## Tl2Ti2O7 (space group P21/c)
ML-r²SCAN results
static dielectric constant κ: 21.9

## triclinic K2 Pr1 S4 Sb1 (01-1) surface (space group P-1, No. 2)
ML-r2SCAN+rVV10 results
surface energy σ: 0.39 J m⁻²

## orthorhombic Ga11 In3 (space group Immm, No. 71)
ML-r²SCAN results
G: 10.3 GPa

## trigonal Ba1 Bi4 Ni1 O36 Si12 Sn1 Ti1 (space group P3, No. 143)
ML-G0W0 with spin-orbit coupling results
predicted energy band gap: 5.07 eV

## tetragonal K2 O4 Pb1 (space group I4_1/a, No. 88), vacant O site (Va_O)
ML-r2SCAN with HSE06 band edges results
remark: further charges may be stable
E(+/0) - E_VBM: 1.24 eV

## Co0.68Zr0.08B0.24 glass
ML-r²SCAN results
remark: a learned potential made the glass; the modulus is about 15% above a fully relaxed glass's
Young's modulus (Y): 181 GPa

## cubic Co1 Sc2 Te4 (space group Fd-3m, No. 227), neutral vacant Te site (Va_Te), Te-rich
ML-r²SCAN results
formation enthalpy: 2.94 eV

## Y3MgZr8In3Pd3 (space group P4/mmm)
ML-r2SCAN, quasi-harmonic to first order results
direction-averaged linear expansion coefficient αL(300 K) computed with the r2SCAN functional: 9.6 ppm/K

## monoclinic Au1 Bi1 O6 U1 (space group Cc, No. 9)
ML-r²SCAN results
remark: without LO-TO splitting
ω_max(Γ): 756 cm^-1

## interface of Ba0.5Sr0.5Ti0.5Ge0.5O3 with K0.5Ag0.5TaO3, pseudomorphic on K0.5Ag0.5TaO3(001)
an ML model of a dielectric-dependent hybrid + spin-orbit coupling results
remark: this method failed a lab check
band offset VBM(first layer) − VBM(second layer): 0.03 eV

## orthorhombic P1 Se1 (001) surface (space group Pbcn, No. 60)
ML-RPBE results
E_ads of CH3 (RPBE): 1.46 eV

## crystalline OsRh on amorphous HfO2 with 2 O/nm² between them
ML-r²SCAN results
remark: a learned potential made the glass; this method failed a lab check
eWF: 5.02 eV

## monoclinic Ca2 Cd1 Se3 (space group Cc, No. 9), Se on the Cd site (Se_Cd)
ML-r2SCAN+rVV10 with HSE06 band edges results
remark: further charges may be stable
E(+/0) - E_VBM: 0.80 eV

## trigonal As2 Cl2 Mg1 (space group P-3m1, No. 164)
ML-r²SCAN results
electron effective mass: 0.43 mₑ

## AlZr on amorphous SiO2
ML-r²SCAN results
remark: a learned potential made the glass
unrelaxed W_sep: 1.51 J m⁻²

## CsAuCl3(112) [I4/mmm]/Ba2HfS4(001) [I4/mmm] heterojunction
ML-r2SCAN+rVV10 with HSE06 band edges results
band offset VBM(film) − VBM(substrate): -0.42 eV

## F-43m CdS(110) on Ibam Ba2ZnSb2(010)
ML-r2SCAN+rVV10 with HSE06 band edges results
band offset VBM(film) − VBM(substrate): -1.79 eV

## Cd6Sb5 (space group P-1)
ML-r2SCAN+rVV10 results
heat of formation: -0.04 eV per atom

## Sr6Pr8MoO19 (space group P-1)
ML-r²SCAN results
G: 49.1 GPa

## tetragonal Cl4 Cu1 Zn1 (101) surface (space group I4_1/a, No. 88)
ML-r²SCAN results
surface energy σ: 0.13 J m⁻²

## monolayer Bi2Te3 on Tl(10-10)
ML-r2SCAN+rVV10 with HSE06 band edges results
remark: this method failed a lab check
electron Schottky barrier: -0.81 eV

## Mo4N3 (space group C2/m)
ML-r²SCAN results
plasma frequency ωp: 4.10 eV

## orthorhombic Fe1 O8 Ti3 (space group Immm, No. 71)
ML-r2SCAN+U results
bulk modulus K: 220 GPa

## amorphous SiO2/HfO2 gate stack with BeO_x dipole layer
ML-r²SCAN results
remark: a learned potential made the glass; this method failed a lab check; the HfO2 is largely crystalline
threshold voltage shift: 0.054 V

## rhombohedral Bi1 K1 Te2 (10-14) surface (space group R-3m, No. 166)
ML-r2SCAN+rVV10 results
ionization potential: 4.86 eV

## tetragonal Ag1 F6 K2 Lu1 (space group I4/m, No. 87)
ML-HSE06 results
static dielectric constant κ: 9.7

## orthorhombic Ge1 N2 Zn1 (space group Pna2_1, No. 33), Zn vacancy hopping, ion charge: 2, path: the easiest
ML-r2SCAN on a learned potential's paths results
barrier height for migration: 1.19 eV

## Ba5Sn2P6 (space group Pbam), (011) surface, from the bulk band edges
ML-r2SCAN+rVV10 results
ionization potential: 2.55 eV

## hexagonal K1 N2 O2 Zr3 (10-10) surface (space group P6_3mc, No. 186)
ML-RPBE results
RPBE ΔE_ads(*H): -0.66 eV

## RaNd2PtO5 (space group P21), (010) surface
ML-r²SCAN results
surface energy σ: 1.24 J m⁻²

## YCo5 on diamond(001)
ML-r2SCAN with HSE06 band edges results
remark: this method failed a lab check
electron Schottky barrier: 4.10 eV

## PdSb2 on β-Ga2O3(100)
ML-r²SCAN results
energy per unit interface area: 1.43 J m⁻²